Estimated by a model fitted to DFT

Within ML-r2SCAN+rVV10, a P6₃/mmc BN(0001)/Fm3̄m PbSe(111) stack is found to have a work of separation of 0.22 J/m^2.